formula & symmetry & functional & result \\
\hline
Au4Sn3 & R-3 & ML-DFT-r2SCAN & volume-normalised absorption cross-section of a small spherical particle in water over 700–1350 nm 2.17 μm²/μm³ \\
Pd3Ag11Cu4Ti18Sr & P-42m & ML-DFT-r2SCAN & unscreened Drude plasma energy 2.77 eV \\